Estimates from a network trained on simulations for possibly hypothetical materials:

According to ML-r²SCAN+rVV10, GaSeCl (space group No. 156) has a conduction-band effective mass of 0.32 m₀.
According to ML-r²SCAN+rVV10, ScAuTe$_{2}$ (space group No. 113) has a conduction-band effective mass of 0.53 m₀.
At the ML-r²SCAN+rVV10 level, C$_{6}$H$_{4}$Ag$_{2}$P$_{4}$ (space group No. 14) shows a conduction-band effective mass of 1.20 m₀.
According to ML-r²SCAN, NaLu(SO$_{4}$)$_{2}$ (space group No. 12) has a conduction-band effective mass of 0.92 m₀.
At the ML-r²SCAN level, AcCuS$_{2}$ (space group No. 14) shows a conduction-band effective mass of 0.39 m₀.
According to ML-r²SCAN+rVV10, LiSnPS (space group No. 29) has a conduction-band effective mass of 0.42 m₀.
At the ML-r²SCAN+rVV10 level, SrEuCd5P2H2I6 (space group C2/m) shows a conduction-band effective mass of 0.34 m₀.
At the ML-r²SCAN level, SrAg$_{2}$SiF$_{8}$ (space group No. 215) shows a conduction-band effective mass of 0.59 m₀.
According to ML-r²SCAN+rVV10, C$_{16}$Br$_{8}$Ag$_{2}$F$_{6}$N$_{2}$O$_{4}$ (space group No. 1) has a conduction-band effective mass of 6.1 m₀.
According to ML-r²SCAN+U+rVV10, Gd$_{2}$Ni$_{2}$O$_{5}$ (space group No. 33) has a conduction-band effective mass of 7.0 m₀.
According to ML-r²SCAN, Ba2GeSi3S10 (space group P21) has a conduction-band effective mass of 1.46 m₀.
According to ML-r²SCAN, Cd$_{2}$ZrO$_{4}$ (space group No. 12) has a conduction-band effective mass of 0.36 m₀.